compound	symmetry	case	theory	result
AsF3	P2_12_12_1	-	ML-r2SCAN+rVV10	hole effective mass 3.2 m_e
Sr3Al2As4	C2/c	carriers: holes	ML-HSE06 with spin-orbit coupling where it matters, averaged at 300 K	average effective mass of holes with the HSE06 hybrid functional 0.4 m_e